Estimates from a network trained on simulations (not first-principles results):

- Li2S2 (P42/mnm), Mn on Li's site, in the growth that favours it most: ML-r2SCAN with HSE06 band edges (remark: further charges may be stable) formation energy with the Fermi level at midgap 1.1 eV
- amorphous Te32Sb22Si46: ML-r2SCAN+rVV10 (remark: a learned potential made the glass) modulus of elasticity in tension 36 GPa
- amorphous Sc0.9Zr0.1O1.55 on InP: ML-r2SCAN with hybrid band edges (remark: a learned potential made the glass; this method failed a lab check) conduction band offset (CBO, the insulator relative to the semiconductor) 2.5 eV
- In0.5625Al0.4375As0.4375P0.5625/Al0.5In0.5As heterojunction, pseudomorphic on GaP(001): ML-HSE06 + spin-orbit coupling (remark: this method failed a lab check) valence band offset of the first layer with respect to the second layer -0.3 eV
- amorphous Si31.6Sc6.9O36.8N24.6: an ML model of a learned potential mass per unit volume 2.8 g/cm³
- trigonal SrSn(VO4)2 (P-3, no. 147): ML-DFT-r2SCAN effective mass of electrons 4 mₑ
- amorphous (Hf0.48Zr0.27Si0.25)O2: ML-r2SCAN+rVV10 (remark: a learned potential made the glass) modulus of elasticity in tension 120 GPa
- PbTiO3/LaAl0.25Sc0.75O3 on LaGaO3(001): an ML model of a dielectric-dependent hybrid + spin-orbit coupling (remark: this method failed a lab check) valence band offset of the first layer with respect to the second layer 1.1 eV
- orthorhombic La2Ir4CuGe3 (lanthanum iridium copper germanide) (Pmmm, no. 47), neutral germanium monovacancy, Ge-rich: ML-DFT-r2SCAN energy of formation 2.5 eV
- triclinic Na7V2AgSnS11 (P1, no. 1): ML-DFT-r2SCAN hole effective mass 5 mₑ
- triclinic Pd(AsF6)2 (P-1, no. 2), at 300 K: ML-r2SCAN+rVV10 isotope-pure lattice thermal conductivity (LTC) 1.4 W m-1 K-1
- rhombohedral GeWO4 (R-3, no. 148), at 300 K: ML-r2SCAN+U isotope-pure lattice thermal conductivity (LTC) 8 W m-1 K-1